Estimates for ideal, clean interfaces

We ran ML-r2SCAN+rVV10 on CuZn(110) on top of W$_{2}$C(111) (ζ-Fe2N type) (remark: this method has passed no lab check, and failed one on pairs that react) and found that its work of separation W$_{sep}$ is 3 J m-2.

When Ta (110) on top of BaNiO₃ (101̄0) is calculated with ML-r2SCAN+rVV10 (remark: this method failed a lab check: work of separation), the work of separation W$_{sep}$ is 2.58 J m-2.

When a TaTe$_{4}$(100)/Fe(110) stack is calculated with ML-r2SCAN+rVV10, the work of separation W$_{sep}$ is 1.6 J m-2.

When a Si(100)/MgTe(10$\bar{1}$0) stack is calculated with ML-r2SCAN+rVV10, the work of separation W$_{sep}$ is 0.94 J m-2.

When a TiSb$_{2}$(110)/BaAg$_{5}$(11$\bar{2}$1) stack is calculated with ML-r2SCAN+rVV10, the work of separation W$_{sep}$ is 1.53 J m-2.

We ran ML-r2SCAN+rVV10 on a Mo$_{3}$Si(100)/Ti$_{3}$Se$_{4}$(11$\bar{2}$0) stack and found that its work of separation W$_{sep}$ is 1.87 J m-2.

We ran ML-r2SCAN+rVV10 on Cmcm YGe(001) on P-3c1 Mg4Ta2O9(0001) (remark: this method failed a lab check: work of separation) and found that its work of separation W$_{sep}$ is 0.99 J m-2.

When a PtCoO$_{2}$(01$\bar{1}$2)/Na(100) stack is calculated with ML-r2SCAN+rVV10, the work of separation W$_{sep}$ is 1.38 J m-2.

When Pm-3m SmRh(110) on P-6m2 LiPd(10-10) is calculated with ML-r2SCAN+rVV10, the work of separation W$_{sep}$ is 3.02 J m-2.

We ran ML-r2SCAN+rVV10 on a Ti$_{2}$GaN(0001)/Cr(100) stack and found that its work of separation W$_{sep}$ is 3.62 J m-2.

We ran ML-r2SCAN+rVV10 on P63/mmc Cr2AlC(0001) on I-42m Zr3GeO8(101) (remark: this method failed a lab check: work of separation) and found that its work of separation W$_{sep}$ is 2.55 J m-2.

When P6/mmm YCo5(0001) on Fm-3m Rb2Se(111) is calculated with ML-r2SCAN+rVV10 (remark: this method failed a lab check: work of separation), the work of separation W$_{sep}$ is 0.74 J m-2.

We ran ML-r2SCAN+rVV10 on a BeSe(111)A/CaCrO$_{4}$(100) stack and found that its work of separation W$_{sep}$ is 1.09 J m-2.

When Pm-3m LaB6(111) on I4/mmm Ba2PbO4(001) is calculated with ML-r2SCAN+rVV10 (remark: this method failed a lab check: work of separation), the work of separation W$_{sep}$ is 1.2 J m-2.

We ran ML-r2SCAN+rVV10 on Fd-3m Gd2Ti2O7(110) on F-43m BeS(110) and found that its work of separation W$_{sep}$ is 1.1 J m-2.

We ran ML-r2SCAN+rVV10 on I4/mcm Hf2Si(101) on Fm-3m Pt(111) and found that its work of separation W$_{sep}$ is 5.57 J m-2.

We ran ML-r2SCAN+rVV10 on Pt$_{3}$Sn(111) on top of Ga$_{2}$O$_{3}$(100) (β-gallia structure) (remark: this method failed a lab check: a work of adhesion's change between two substrates) and found that its work of separation W$_{sep}$ is 0.7 J m-2.

We ran ML-r2SCAN+rVV10 on I4/mmm In(101) on P6322 Ni3N(0001) and found that its work of separation W$_{sep}$ is 2.99 J m-2.

We ran ML-r2SCAN+rVV10 on Pm-3m LaZn(110) on P4/nmm ThOTe(001) (remark: this method failed a lab check: work of separation) and found that its work of separation W$_{sep}$ is 1.01 J m-2.

We ran ML-r2SCAN+rVV10 on a ScAl$_{3}$(100)/LaRu$_{2}$(100) stack and found that its work of separation W$_{sep}$ is 3.58 J m-2.

When I4/mcm Ta5Ge3(110) on P41212 SiO2(001) is calculated with ML-r2SCAN+rVV10 (remark: this method failed a lab check: work of separation), the work of separation W$_{sep}$ is 2.64 J m-2.

When Pb(111) on top of PbWO$_{4}$(001) (scheelite type) is calculated with ML-r2SCAN+rVV10 (remark: this method failed a lab check: a work of adhesion's change between two substrates), the work of separation W$_{sep}$ is 0.47 J m-2.

We ran ML-r2SCAN+rVV10 on a Ba$_{3}$Nb$_{2}$O$_{8}$(0001)/CaNb$_{2}$O$_{6}$(100) stack and found that its work of separation W$_{sep}$ is 1.46 J m-2.

When P-3m1 Ho2O2Se(0001) on Cmcm BaPdS2(010) is calculated with ML-r2SCAN+rVV10, the work of separation W$_{sep}$ is 0.48 J m-2.